Within ML-r2SCAN, Co1 Hf1 Ni5 V2 (P-4, tetragonal) is found to have an imaginary part of the interband dielectric function at 0.5 eV of 80.